Properties predicted by machine learning for possibly hypothetical materials (not calculations).

ML-r2SCAN+rVV10 run on Li8Th3ZrTe12 in C2 finished: shear modulus = 17.3 GPa
ML-r2SCAN+rVV10 run on K2Y2Cd3 in I4/mmm finished: formation energy = -0.15 eV/atom